Provenance: each value below was estimated by a machine-learned model emulating the named method, and none was calculated or measured. Some random noise has been added.

For the binding energy of the complex (isolated defects minus complex) for neutral pair from neutral constituents for the Fe_Hf–F_i pair in HZO (Pc, long-range-ordered alloy), the surrogate HSE value is about 1.7 eV.
Applied to the Mn_{i}–Cu_{Si} center in zinc-blende silicon carbide, surrogate HSE gives the binding energy (positive if they attract) (between neutral defects) as about 3.5 eV.
Here the binding energy (positive if they attract) (between neutral defects) for a Bi substitutional on O adjacent to a Si substitutional on Ga (Bi(O)–Si(Ga)) in InGaZnO4 (P2/m, No. 10, alloy in an ordered configuration) is given by surrogate HSE as about 0.6 eV.
The surrogate HSE functional places the binding energy (positive if they attract) (between neutral defects) for the Fe(B)-Au(i) associate in cubic BAs at about 2.9 eV.
For the binding energy Eb (positive = bound) for neutral pair from neutral constituents for a Sr vacancy complexed with Ti-site Ga (VSr–GaTi) in antiferrodistortive SrTiO3, the surrogate HSE value is -0.32 eV.
The association energy for neutral defects (positive means attraction) that surrogate HSE assigns to the Au–Cl complex (AuB–ClN) in boron nitride (BN) (No. 216) is about 3.4 eV.
At the surrogate HSE level, the binding energy (positive if bound) for neutral pair from neutral constituents for the Cl-In pair (Clᵢ–In_Ga) in gallium arsenide (GaAs) is -0.22 eV.
What does surrogate HSE give for the association energy (energy released on pairing, with all species neutral) of the Zn_Mo substitutional defect in the first coordination shell of O on the Se sublattice in MoSe₂ monolayer? 0.7 eV.
Surrogate HSE | S on O's site next to interstitial B in wurtzite ZnO (P63mc) | binding energy (positive if they attract) (between neutral defects) | about -0.6 eV
System: a tantalum interstitial defect neighboring a sodium interstitial defect in zinc-blende ZnSe; functional: surrogate HSE; binding energy of the complex (neutral pair from neutral constituents, energy cost of separating the pair): 0.4 eV.
The surrogate HSE data give the E_bind for neutral defects (positive if bound) for a vacancy of In next to interstitial Fe in CuAu-I ordered InGaAs2 (P-4m2, an ordered alloy) as 3.5 eV.
The entry for the V_Si-Sb_Si complex in sinoite (Si2N2O) records the surrogate HSE binding energy Eb (neutral pair from neutral constituents, isolated defects minus complex) as about 5.1 eV.
The predicted binding energy (positive if they attract) (between neutral defects) for the complex formed by bismuth substituting for cerium and an oxygen vacancy defect in ceria (CeO2) (Fm-3m, no. 225), using surrogate HSE, is 1.0 eV.
With the surrogate HSE functional, the pair binding energy (energy of the isolated neutral defects minus that of the neutral pair) for C on the S sublattice with the N-on-S substitution as its nearest neighbour in WS₂ monolayer works out to about 1.5 eV.
In the surrogate HSE description of the Cl_i–La_Si pair in zinc blende SiC, the pair binding energy for neutral pair from neutral constituents (energy cost of separating the pair) is about 1.7 eV.
The entry for a vacancy of As next to P on Ga's site in CuAu-I ordered InGaAs2 (P-4m2, an ordered alloy) records the surrogate HSE E_b (neutral pair from neutral constituents, positive = bound) as 2.2 eV.
